- amorphous Mg0.41Ta0.28Si0.2Ti0.11O1.73: ML-HSE06 (remark: a learned potential made the glass) estimated electronic gap counting tail states 4.67 eV